## orthorhombic Gd2 Ge4 Ti3 in Pnma
ML-r2SCAN meta-GGA results
vibrational contribution to the free energy at 600 K: -150 meV/atom

## hexagonal Sb1 Sn3 in P63/mmc
ML-r2SCAN meta-GGA results
vibrational contribution to the free energy at 600 K: -255 meV/atom

## monoclinic BiBO3 (bismuth orthoborate) in P21/c
ML-r2SCAN meta-GGA results
vibrational contribution to the free energy at 600 K: -31 meV/atom

## tetragonal Cl6 Mg1 Zn2 in P42/mnm
ML-r2SCAN+U results
vibrational contribution to the free energy at 600 K: -154 meV/atom

## rhombohedral F6 O6 Sb4 Zn3 in R3
ML-r2SCAN+U results
vibrational contribution to the free energy at 600 K: -96 meV/atom

## Pd6O3BrCl5 in P21/c
ML-r2SCAN meta-GGA results
vibrational contribution to the free energy at 600 K: -124 meV/atom

## NaSrVO4 in Cmcm
ML-r2SCAN meta-GGA results
vibrational contribution to the free energy at 600 K: -75 meV/atom

## hexagonal AlF3 (aluminum fluoride) in P6/mmm
ML-r2SCAN meta-GGA results
vibrational contribution to the free energy at 600 K: -29 meV/atom

## triclinic Cl1 O9 Re1 S2 in P-1
ML-r2SCAN+rVV10 results
vibrational contribution to the free energy at 600 K: -19 meV/atom

## CuFeV2O7 in P-1
ML-r2SCAN+U results
vibrational contribution to the free energy at 600 K: -49 meV/atom

## monoclinic Ag1 Ba2 S4 Y1 in P2/m
ML-r2SCAN meta-GGA results
vibrational contribution to the free energy at 600 K: -191 meV/atom

## orthorhombic Co3 F8 Mg1 in C222
ML-r2SCAN+U results
vibrational contribution to the free energy at 600 K: -81 meV/atom

## cubic Ga1 Ni2 Zn3 in Fd-3m
ML-r2SCAN meta-GGA results
vibrational contribution to the free energy at 600 K: -159 meV/atom

## BaCaLa2Sc2Mn2Se10 in P-1
ML-r2SCAN meta-GGA results
vibrational contribution to the free energy at 600 K: -193 meV/atom

## rhombohedral Hf7 O16 Sr2 in R-3
ML-r2SCAN meta-GGA results
vibrational contribution to the free energy at 600 K: -53 meV/atom

## rhombohedral Ba1 F4 Sr1 in R-3
ML-r2SCAN meta-GGA results
vibrational contribution to the free energy at 600 K: -131 meV/atom